Surrogate-model predictions

{"compound": "m-zirconium oxide", "system": "Be–Y defect pair (Be_{Zr}–Y_{Zr})", "method": "estimated HSE06", "remark": "shallow levels aren't counted", "(0/-1) level relative to the valence band maximum [eV]": 1.02}
{"compound": "wurtzite aluminium nitride", "system": "W–H defect pair (W_{Al}–H_{i})", "method": "surrogate HSE06", "remark": "shallow levels aren't counted", "(+1/0) level relative to the valence band maximum [eV]": 3.22}
{"compound": "θ-aluminium oxide", "system": "P–K defect pair (P_{Al}–K_{i})", "method": "ML-HSE06", "remark": "shallow levels aren't counted", "(+3/+1) level relative to the valence band maximum [eV]": 3.68}